Estimated by a model fitted to DFT

We ran ML-HSE06 on a N_i interstitial beside yttrium at a germanium site in zinc-blende SiGe in F-43m (an ordered alloy) (remark: shallow levels aren't counted) and found that its ε(0/-1) referenced to the valence band edge is 0.73 eV.
When a nearest-neighbor pair of a Si atom occupying a C site and Se in place of one C atom in diamond is calculated with ML-HSE06, the binding energy (positive if they attract) (Se_C(+1) + Si_C(0) → Se_C–Si_C(+1)) is -0.85 eV.
When an extra, interstitial H atom beside C in place of one O atom in sinoite (Si2N2O) is calculated with estimated HSE06 (remark: shallow levels aren't counted), the distance of the +1/0 level below the conduction band is 5.92 eV.
When Ag on B's site next to a vacancy of B in bulk hexagonal BN is calculated with ML-HSE06 (remark: shallow levels aren't counted), the 0/-1 thermodynamic level (from VBM) is 1.74 eV.
We ran ML-predicted HSE06 on the Fe_Hf-Cu_i pair in monoclinic HfO2 and found that its defect-pair binding energy for Fe_Hf(+1) + Cu_i(+2) → Fe_Hf–Cu_i(+3) is 0.29 eV.
We ran ML-predicted HSE06 on a complex of C on the O site and a vacancy on the Ga site in β-Ga2O3 and found that its binding energy of the +4 complex is 7.1 eV.
When an iron interstitial next to an iron interstitial in silicon is calculated with surrogate HSE06 (remark: shallow levels aren't counted), the ε(+2/+1) − E_V is 0.39 eV.
We ran estimated HSE06 on the Zn vacancy and an interstitial O atom side by side in zinc-blende ZnSe and found that its neutral complex dissociation energy is 0.98 eV.
We ran ML-r2SCAN on vacancy-assisted As on Cu sites (with V_Cu) in Cu in Fm-3m (fcc) and found that its diffusion barrier is 0.84 eV.
When a complex of an Y atom occupying a La site and a H_i interstitial in rhombohedral LaAlO3 is calculated with estimated HSE06, the fixed-charge binding energy (q = +1) is 0.15 eV.
We ran ML-HSE06 on the Na_Si-P_O pair in ZrSiO4 in I41/amd (remark: shallow levels aren't counted) and found that its energy of the -3/-4 transition above the valence band top is 4.72 eV.
When an O_Ti substitution next to a lithium interstitial in rutile TiO2 is calculated with estimated HSE06, the stabilization energy of the pair in O_Ti(+2) + Li_i(+1) → O_Ti–Li_i(+3) is 0.54 eV.